| crystal | symmetry | system | method | remark | result |
|---|---|---|---|---|---|
| STO | R3m | Sr self-interstitial, in the growth that favours it most | ML-r2SCAN with HSE06 band edges | further charges may be stable | defect formation enthalpy with the Fermi energy at midgap 4.03 eV |
| tetraphosphorus tetrasulfide | P2_1/c | Si-on-P substitution | an ML model of the study of a defect (r2SCAN+rVV10, against HSE06's band edges) | further charges may be stable | E_form (mid-gap Fermi level, growth conditions favoring the defect) 1.71 eV |
| La3SbS6 | Cmc21 | Bi on Sb's site, in the growth that favours it most | ML-r2SCAN+rVV10 with HSE06 band edges | further charges may be stable | defect formation enthalpy with the Fermi energy at midgap 0.06 eV |
| ZrBa2O4 | I4/mmm | Pd interstitial defect | an ML model of the study of a defect (r2SCAN, against HSE06's band edges) | further charges may be stable | E_form (mid-gap Fermi level, growth conditions favoring the defect) 3.48 eV |
| magnesium hafnate | C2/c | Mg self-interstitial, in the growth that favours it most | ML-r2SCAN with HSE06 band edges | further charges may be stable | defect formation enthalpy with the Fermi energy at midgap -0.96 eV |
| InAl3Sb4 | P-43m | Fe on In's site | an ML model of the study of a defect (r2SCAN+rVV10, against HSE06's band edges) | further charges may be stable | E_form (mid-gap Fermi level, growth conditions favoring the defect) 1.31 eV |
| zinc aluminum telluride | I-42m | H interstitial defect, in the growth that favours it most | ML-r2SCAN+rVV10 with HSE06 band edges | further charges may be stable | defect formation enthalpy with the Fermi energy at midgap 1.69 eV |
| CdHgS2 | Pmn2_1 | Li-on-Hg substitution, in the growth that favours it most | ML-r2SCAN+rVV10 with HSE06 band edges | further charges may be stable | defect formation enthalpy with the Fermi energy at midgap 0.29 eV |
| VMgCuO4 | Cmcm | Zr-on-O substitution, in the growth that favours it most | ML-r2SCAN with HSE06 band edges | further charges may be stable | defect formation enthalpy with the Fermi energy at midgap 7.18 eV |
| calcium magnesium metasilicate | C2/c | In-on-Si substitution, in the growth that favours it most | ML-r2SCAN with HSE06 band edges | further charges may be stable | defect formation enthalpy with the Fermi energy at midgap 1.56 eV |
| Mg2Ca2GeSi | P4mm | Mg vacancy, in the growth that favours it most | ML-r2SCAN with HSE06 band edges | further charges may be stable | defect formation enthalpy with the Fermi energy at midgap 1.16 eV |
| C20H18O8 | P-1 | O vacancy, in the growth that favours it most | ML-r2SCAN+rVV10 with HSE06 band edges | further charges may be stable | defect formation enthalpy with the Fermi energy at midgap 0.99 eV |
| Sn8TiHf7O32 | Fmmm | Sb-on-Sn substitution, in the growth that favours it most | ML-r2SCAN with HSE06 band edges | further charges may be stable | defect formation enthalpy with the Fermi energy at midgap -1.06 eV |
| Ba8Al10O5(BO3)12 | P-1 | Be on B's site, in the growth that favours it most | ML-r2SCAN with HSE06 band edges | further charges may be stable | defect formation enthalpy with the Fermi energy at midgap 0.58 eV |
| La3ReBiTe7Se | Cmc21 | Bi on Te's site, in the growth that favours it most | ML-r2SCAN+rVV10 with HSE06 band edges | further charges may be stable | defect formation enthalpy with the Fermi energy at midgap 1.06 eV |
| InZn3CuS5 | P1 | Tb-on-Cu substitution, in the growth that favours it most | ML-r2SCAN with HSE06 band edges | further charges may be stable | defect formation enthalpy with the Fermi energy at midgap 2.09 eV |